Values estimated by a neural network for possibly hypothetical materials (not calculations):

Within ML-r²SCAN+rVV10 with HSE06 band edges, the RbF(100)/Cu$_2$S(100) heterointerface is found to have a conduction-band offset (RbF minus Cu$_2$S) of 2.8 eV. R-3m Ba2NF(01-12) on R-3 Ba2BiSbO6(01-12) was studied in ML-r²SCAN+rVV10 with HSE06 band edges, where its conduction-band offset (Ba$_2$NF minus Ba$_2$BiSbO$_6$) equals 0.1 eV. Within ML-r²SCAN+rVV10 with HSE06 band edges, Fm-3m PbS(100) on Fm-3m Rb2PtCl6(111) is found to have a conduction-band offset (PbS minus Rb$_2$PtCl$_6$) of 0.1 eV. Within ML-r²SCAN+rVV10 with HSE06 band edges, the Ca$_2$ZnN$_2$(001)/PbTe(100) heterointerface is found to have a conduction-band offset (Ca$_2$ZnN$_2$ minus PbTe) of 1.6 eV. Within ML-r²SCAN+rVV10 with HSE06 band edges, R-3c IrF3(01-12) on I41/amd HfSiO4(110) is found to have a conduction-band offset (IrF$_3$ minus HfSiO$_4$) of -1.8 eV. Within ML-r²SCAN+rVV10 with HSE06 band edges, the hexagonal BN(0001)/B$_4$C(010) heterointerface is found to have a conduction-band offset (BN minus B$_4$C) of 0.8 eV. Within ML-r²SCAN+rVV10 with HSE06 band edges, the SnO$_2$(110)/Ge(110) heterointerface is found to have a conduction-band offset (SnO$_2$ minus Ge) of -0.9 eV. Within ML-r²SCAN+rVV10 with HSE06 band edges, P63/m Si3N4(11-20) on Cmcm Sr2Ta2O7(010) is found to have a conduction-band offset (Si$_3$N$_4$ minus Sr$_2$Ta$_2$O$_7$) of 3.7 eV. Within ML-r²SCAN+rVV10 with HSE06 band edges, P41212 TeO2(100) on P4/nmm BiOBr(001) is found to have a conduction-band offset (TeO$_2$ minus BiOBr) of 2.7 eV. Within ML-r²SCAN+rVV10 with HSE06 band edges, R-3m Bi2Te3(0001) on P42/nmc HfO2(001) is found to have a conduction-band offset (Bi$_2$Te$_3$ minus HfO$_2$) of -2.7 eV. the CuInS$_2$(101)/HfS$_2$(0001) heterointerface was studied in ML-r²SCAN+rVV10 with HSE06 band edges, where its conduction-band offset (CuInS$_2$ minus HfS$_2$) equals 0.2 eV. P-3m1 CaI2(0001) on Fm-3m CaF2(111) was studied in ML-r²SCAN+rVV10 with HSE06 band edges, where its conduction-band offset (CaI$_2$ minus CaF$_2$) equals -2.6 eV. P-3m1 MgCl2(0001) on Fdd2 Sr3P4(010) was studied in ML-r²SCAN+rVV10 with HSE06 band edges, where its conduction-band offset (MgCl$_2$ minus Sr$_3$P$_4$) equals 0.1 eV. Within ML-r²SCAN+rVV10 with HSE06 band edges, the In$_2$O$_3$(100)/Cu$_2$ZnGeTe$_4$(001) heterointerface is found to have a conduction-band offset (In$_2$O$_3$ minus Cu$_2$ZnGeTe$_4$) of -0.4 eV. the TiCoSb(110)/Na$_2$O(110) heterointerface was studied in ML-r²SCAN+rVV10 with HSE06 band edges, where its conduction-band offset (TiCoSb minus Na$_2$O) equals 0.8 eV. the KNbO$_3$(010)/AgAlSe$_2$(110) heterointerface was studied in ML-r²SCAN+rVV10 with HSE06 band edges, where its conduction-band offset (KNbO$_3$ minus AgAlSe$_2$) equals -1.7 eV. Within ML-r²SCAN+rVV10 with HSE06 band edges, Pnma LaYO3(110) on Immm RbO(011) is found to have a conduction-band offset (LaYO$_3$ minus RbO) of 1.6 eV. Within ML-r²SCAN+rVV10 with HSE06 band edges, the SnO(001)/AgCuS(010) heterointerface is found to have a conduction-band offset (SnO minus AgCuS) of -0.4 eV. Within ML-r²SCAN+rVV10 with HSE06 band edges, the ThNiSn(110)/Ba$_2$PbO$_4$(110) heterointerface, lattice match 2 is found to have a conduction-band offset (ThNiSn minus Ba$_2$PbO$_4$) of 0.0 eV. the Bi$_2$TeO$_6$(010)/SrTiN$_2$(001) heterointerface, lattice match 2 was studied in ML-r²SCAN+rVV10 with HSE06 band edges, where its conduction-band offset (Bi$_2$TeO$_6$ minus SrTiN$_2$) equals -0.7 eV. the ScAl$_3$C$_3$(10$\bar{1}$0)/ferroelectric orthorhombic ZrO$_2$(100) heterointerface was studied in ML-r²SCAN+rVV10 with HSE06 band edges, where its conduction-band offset (ScAl$_3$C$_3$ minus ZrO$_2$) equals -0.9 eV. the KH(100)/Ge(110) heterointerface, lattice match 2 was studied in ML-r²SCAN+rVV10 with HSE06 band edges, where its conduction-band offset (KH minus Ge) equals 2.2 eV. the Ag$_2$O$_3$(110)/BaNb$_2$O$_6$(001) heterointerface was studied in ML-r²SCAN+rVV10 with HSE06 band edges, where its conduction-band offset (Ag$_2$O$_3$ minus BaNb$_2$O$_6$) equals -2.5 eV. the RhF$_3$(0001)/In$_4$Sn$_3$O$_{12}$(001) heterointerface was studied in ML-r²SCAN+rVV10 with HSE06 band edges, where its conduction-band offset (RhF$_3$ minus In$_4$Sn$_3$O$_{12}$) equals 1.4 eV. the B$_6$P(10$\bar{1}$1)/Li$_2$AgSb(110) heterointerface was studied in ML-r²SCAN+rVV10 with HSE06 band edges, where its conduction-band offset (B$_6$P minus Li$_2$AgSb) equals 0.5 eV. Fm-3m PbSe(110) on Cmcm SnSe(010), fit 2 was studied in ML-r²SCAN+rVV10 with HSE06 band edges, where its conduction-band offset (PbSe minus SnSe) equals -0.3 eV. R-3 BaSnF6(10-10) on R-3c Al2O3(01-12), fit 2 was studied in ML-r²SCAN+rVV10 with HSE06 band edges, where its conduction-band offset (BaSnF$_6$ minus Al$_2$O$_3$) equals -3.3 eV. Within ML-r²SCAN+rVV10 with HSE06 band edges, the AgCl(100)/Li$_2$AgSb(100) heterointerface is found to have a conduction-band offset (AgCl minus Li$_2$AgSb) of -0.9 eV. Within ML-r²SCAN+rVV10 with HSE06 band edges, I4/mmm Bi2O2Te(103) on R3m InGaZnO4(11-20) is found to have a conduction-band offset (Bi$_2$O$_2$Te minus InGaZnO$_4$) of -0.6 eV. Within ML-r²SCAN+rVV10 with HSE06 band edges, Pm-3m KMgH3(110) on I4/mcm Ba3SiO5(112) is found to have a conduction-band offset (KMgH$_3$ minus Ba$_3$SiO$_5$) of -2.1 eV. Within ML-r²SCAN+rVV10 with HSE06 band edges, the cubic ZnS(110)/cubic CdS(110) heterointerface is found to have a conduction-band offset (ZnS minus CdS) of 1.4 eV. the CaNb$_2$O$_4$(100)/CdTe(100) heterointerface, lattice match 2 was studied in ML-r²SCAN+rVV10 with HSE06 band edges, where its conduction-band offset (CaNb$_2$O$_4$ minus CdTe) equals 1.6 eV.